ML estimates for real and hypothetical materials.

## Ba(HMoO4)2 [P21/c]
ML-r2SCAN results
electronic contribution to the dielectric constant: 3.12

## ZrWO₅ [Cc, No. 9]
ML-r2SCAN results
electronic dielectric permittivity εel (r2SCAN meta-GGA): 4.60

## Ca₃Tl₂O₅F₂ [I4/mmm, No. 139]
ML-r2SCAN results
electronic contribution to the dielectric constant: 4.24

## Mg₃V₇Si₃P₆O₃₆ [Pnma, No. 62]
ML-r²SCAN+U and HSE06 results
electronic contribution to the dielectric constant: 3.35

## AuC₆H₈O₄·2H₂O [P-1, No. 2]
ML-r²SCAN+rVV10 and HSE06 results
electronic contribution to the dielectric constant: 2.71

## SrCaSn₂O₆ [P4/mmm, No. 123]
ML-HSE06 results
electronic contribution to the dielectric constant: 3.74

## TlLa₃O₆ [Cmc2₁, No. 36]
ML-r²SCANh results
electronic contribution to the dielectric constant: 4.30

## SrCaSn3O8 [Cc]
ML-HSE06 results
electronic contribution to the dielectric constant: 3.42

## Gd₉Ta₃V₄Bi₈O₄₃ [P-1, No. 2]
ML-HSE06 results
electronic contribution to the dielectric constant: 4.52

## Eu₂F₃I [P-3m1, No. 164]
ML-r²SCAN and HSE06 results
electronic contribution to the dielectric constant: 3.16

## FeScO4 [P2/c]
ML-r2SCAN results
electronic contribution to the dielectric constant: 9.6

## RbNaLa2O7 [P-1]
ML-r2SCAN results
electronic dielectric permittivity εel (r2SCAN meta-GGA): 3.20

## Cs₂₁Rb₃Tl₈O₁₆ [Fmm2, No. 42]
ML-HSE06, on the structure from r²SCAN+rVV10 results
electronic contribution to the relative permittivity at the HSE06 level: 3.74

## Mn3Al2Te6 [P-31c]
ML-r²SCAN+rVV10 and HSE06 results
electronic contribution to the dielectric constant: 8.1

## Y₂Ni₂P₂S₅O₅ [P-1, No. 2]
ML-HSE06 results
electronic contribution to the dielectric constant: 4.56

## BaScO₃ [C2/m, No. 12]
ML-r2SCAN results
electronic contribution to the dielectric constant: 4.00

## Ca₂NbInO₆ [C2/m, No. 12]
ML-r²SCAN+U and HSE06 results
electronic contribution to the dielectric constant: 4.10

## Li6(VO4)2·H2O [C2/c]
ML-r2SCAN results
electronic contribution to the dielectric constant: 2.83

## Sr₄HfCr₂GeO₁₂ [P6₃, No. 173]
ML-r²SCAN+U and HSE06 results
electronic contribution to the dielectric constant: 4.58

## Ba4Ge3O10 [C2]
ML-HSE06 results
electronic contribution to the dielectric constant: 3.07

## TlScSeS [R3m]
ML-HSE06 results
electronic contribution to the dielectric constant: 7.97

## TlCr₂Br₃ [P2₁/m, No. 11]
ML-r2SCAN results
electronic dielectric permittivity εel (r2SCAN meta-GGA): 5.22

## CsBaZrNbO₆ [P4/nmm, No. 129]
ML-r2SCAN results
electronic dielectric permittivity εel (r2SCAN meta-GGA): 4.89

## BaTa₂Se₆ [P-31m, No. 162]
ML-HSE06 results
electronic contribution to the dielectric constant: 8.3